Estimated by a model fitted to DFT

crystal, space group, case, method, remark, result
θ-Al2O3, -, single K interstitial and substitutional Ga on the Al site side by side, ML-HSE06, -, binding energy of the neutral pair 0.06 eV
zinc-blende AlAs, -, Ga_Al-Sn_Al pair, estimated HSE06, -, binding energy at E_F = mid-gap 0.02 eV
wurtzite AlN, -, La atom occupying an Al site next to Zr substituting for Al, ML-HSE06, -, binding energy for La_Al(0) + Zr_Al(-1) → La_Al–Zr_Al(-1) 0.51 eV
β-Ga2O3, -, nearest-neighbour configuration of Al at a site normally held by Ga and a single Ta atom replacing Ga, estimated HSE06, -, binding energy (positive if they attract) (between neutral defects) 0.02 eV
monoclinic ZrO2, -, complex of the N_i defect and an empty Zr lattice site at nearest-neighbour separation, surrogate HSE06, shallow levels aren't counted, transition level above valence band (-2/-3) 3.21 eV
HfZrO4, Pc, "Na atom at an interstitial site beside W replacing a Hf atom, an ordered alloy", ML-HSE06, shallow levels aren't counted, 0/-2 level relative to the VBM 4.71 eV
rutile GeO2, -, 1NN complex of C at a site normally held by O with the Ga-on-Ge substitution, ML-estimated HSE06, -, binding energy (positive if they attract) (C_O(0) + Ga_Ge(-1) → C_O–Ga_Ge(-1)) -0.07 eV
4H-SiC, -, arsenic replacing a carbon atom paired with scandium substituting for silicon, ML-HSE06, -, stabilization energy of the pair in As_C(+1) + Sc_Si(-1) → As_C–Sc_Si(0) 0.57 eV